ML-r²SCAN, quasi-harmonic to first order predicts that ScTi3Ir5Pd (P4/mmm, #123) has a mean linear thermal expansion at 300 K by r2SCAN of 8 10⁻⁶/K. ML-r²SCAN+rVV10 predicts that Ba2Sr2Ce2Ge8S19 (I4/mmm, #139) has a bulk modulus of 42 GPa.